All results below come from a machine-learned surrogate that estimates what the named method would give; none is a calculation or measurement. Some random noise has been added.

The surrogate HSE06 pairing energy (isolated defects minus complex) for neutral pair from neutral constituents for a defect pair of the O vacancy and a Sr dopant on a Si site (VO–SrSi) in sinoite (disilicon dinitride oxide) is 5.3 eV.
The surrogate HSE06 prediction for the total neutral-cluster binding energy of a monovacancy with two Zn and two In substituted in its first shell in diamond-cubic germanium (Fd-3m) is about 3.9 eV.
Estimated impurity-modified work of separation for Zn(0001) deposited over oxygen at a dose of 7.4e14 cm^-2 on Ti-terminated Ti5Si3(10-11) (Mn5Si3 structure) (remark: this method has passed no lab check, and failed one on pairs that react) (surrogate r²SCAN+rVV10): 1.0 J m-2.
Our surrogate r2SCAN estimate of the dopant segregation energy (positive if the dopant prefers the semiconductor interior to every interface site) for interstitial aluminum sitting between the Y3Si5 film and the SiGe(001) surface (remark: an idealized interface) is -2.4 eV.
Checked the surrogate HSE06 binding energy for tungsten occupying one Mo site with one ruthenium atom adsorbed on the sheet as its nearest neighbour in monolayer MoS2 (remark: all defects neutral) and got about 1.3 eV.
Modelling Sb on La's site next to interstitial O in hexagonal La2O3 (P-3m1) with surrogate HSE06, one finds that the binding energy (positive if they attract) (between neutral defects) is about 3.2 eV.
The surrogate r2SCAN number for the work of separation (relaxed, with the impurity staying on whichever surface gives the lower energy) of a film of Pt(111) on Al2SiO5(001) (andalusite structure) with an amount of hydrogen equivalent to 0.88 ML at the interface (remark: not checked against measurements) is 0.5 J m-2.
For Sn(100) in contact with SrO(110) (rock salt structure) across an interface containing oxygen at a dose of 7.1e14 cm^-2 (remark: this method failed a lab check: a work of adhesion's change between two substrates), the relaxed work of adhesion expected from surrogate r²SCAN+rVV10 is 1.8 J m-2.
System: the Ta-Ga pair (TaSi–GaGe) in zinc blende Si$_{0.5}$Ge$_{0.5}$ (F$\bar{4}$3m, an ordered alloy); functional: surrogate HSE06; pair binding energy (positive if bound) for neutral defects: about 0.6 eV.
For the vacancy-centred ZnPV cluster in diamond-cubic Ge (Fd-3m) (remark: all defects neutral), the surrogate HSE06 overall binding energy is about 2.42 eV.
In the case of Na on Ge's site next to Sr on Ge's site in diamond-cubic Ge (Fd-3m), the complex binding energy for neutral defects (positive = bound) from surrogate HSE06 is about 2.7 eV.
Question: For Ni2B (relaxed from COD 1511265) on Si(111) with substitutional gallium at the interface (remark: an idealized interface), what is the segregation energy (minimum dopant energy over interface sites minus its energy within the semiconductor) in surrogate r2SCAN? Answer: about -1.2 eV.
Estimated binding energy (drop in energy from two distant neutral defects to one neutral pair) for monolayer WSe2 with an adsorbed scandium atom sitting right next to an added silver atom on top of the layer (surrogate HSE06): about 2.2 eV.
Surrogate HSE06 | a Na–S defect pair (Na_Ge–S_Ge) in α-Ge | binding energy for neutral pair from neutral constituents (positive if bound) | 3.2 eV
The sequential binding energy (energy with which the preformed neutral cluster holds one further neutral interstitial) obtained with surrogate HSE06 for a complex of one vacancy and one S on adjoining lattice sites in diamond-cubic Ge (Fd-3m) with an interstitial titanium atom attached is 3.0 eV.
